Approximate values from a learned model for materials that may not exist (not simulated directly)

ScIn$_3$O$_6$ (Pbca)
functional: ML-r2SCAN meta-GGA
ΔE$_f$: -2.3 eV/atom

monolayer WS2 on Sb(01-12)
functional: ML-r²SCAN+rVV10 with HSE06 band edges
remark: this method failed a lab check
E$_c$ − E$_F$ at the interface: 0.5 eV

clinosafflorite (CoAs$_2$)
functional: ML-r2SCAN meta-GGA
remark: without LO-TO splitting
highest phonon wavenumber at q = 0 (without LO–TO splitting): 325 cm⁻¹

AsSiSe (P2/m)
functional: ML-r²SCAN+rVV10
B$_0$: 28 GPa

Sr22Ta6GaPO40 (I4mm)
functional: ML-HSE06 hybrid DFT
estimated band gap: 3.1 eV

amorphous Co$_{12}$Si$_{78}$B$_{10}$
functional: ML-r2SCAN meta-GGA
remark: a learned potential made the glass; the modulus is about 15% above a fully relaxed glass's
tensile modulus: 110 GPa

Mg10Zn5Se12 (P42/nmc)
functional: ML-r²SCAN+rVV10
B$_0$: 53 GPa

Li$_3$Hf$_3$In$_6$Ag$_5$Rh$_6$ (C2/m), (20$\bar{1}$) slab
functional: ML-r2SCAN meta-GGA
E$_{surf}$: 1.1 J/m^2

Li2In2PuS6 (P4/m)
functional: ML-HSE06 hybrid DFT
estimated band gap: 1.7 eV

LaYO$_3$(110)/AlInP$_2$(112) [zincblende (110)] heterojunction
functional: ML-r²SCAN+rVV10 with HSE06 band edges
VBM of the film relative to the substrate: -1.9 eV

AuSn$_4$(010) on top of Si$_2$N$_2$O(010)
functional: ML-r²SCAN+rVV10
remark: this method failed a lab check
separation work: 1.2 J/m^2

Mg$_4$Cu$_9$Pd$_2$Ru$_3$ (R3m), (11$\bar{2}$3) slab
functional: ML-r2SCAN meta-GGA
E$_{vac}$ − E$_F$: 4.3 eV

La$_{12}$As$_2$P$_3$S$_2$O$_3$ (P3)
functional: ML-r²SCAN+rVV10
estimated band gap: 0.0 eV

Ni$_5$Al$_4$Ge (R$\bar{3}$m), (10$\bar{1}$4) slab
functional: ML-RPBE
energy of hydrogen adsorption with the revised Perdew–Burke–Ernzerhof (RPBE) functional: -0.2 eV

Be$_2$SiON$_2$ (C2)
functional: ML-r²SCAN and HSE06
ε(0): 8

Sb4S3 (R-3m)
functional: ML-r²SCAN+rVV10
shear elastic modulus: 20 GPa

TaXeF$_7$ (P2$_1$/c)
functional: ML-r2SCAN meta-GGA
r2SCAN electronic dielectric constant: 2.3

Ba$_4$Nb$_{14}$O$_{23}$ (Cmmm)
functional: ML-r2SCAN meta-GGA
plasma energy: 2.1 eV

Ti3NbAlGa3As8 (Cm)
functional: ML-r²SCAN+rVV10
ΔE$_f$: -0.6 eV/atom

Pb(111) on MoN(0001) (δ-MoN structure)
functional: ML-r²SCAN+rVV10
remark: this method failed a lab check
ideal work of separation (W$_{sep}$): 1.4 J/m^2

Cu3SnF8 (C222)
functional: ML-r2SCAN meta-GGA
ΔE$_f$: -1.9 eV/atom

ordered W$_{0.75}$Mo$_{0.25}$ (Pm$\bar{3}$n), (321) slab
functional: ML-r2SCAN meta-GGA
E$_{vac}$ − E$_F$: 4.3 eV

interface of AlSb$_{0.9375}$P$_{0.0625}$ with In$_{0.1875}$Al$_{0.8125}$P$_{0.25}$Sb$_{0.75}$, coherently strained to (001)-oriented InP
functional: ML-HSE06 + SOC
remark: this method failed a lab check
VBM of the first layer relative to the second layer: 0.1 eV

Mn$_3$Cr$_9$Si$_4$ (Amm2), (010) slab
functional: ML-r2SCAN meta-GGA
E$_{surf}$: 2.1 J/m^2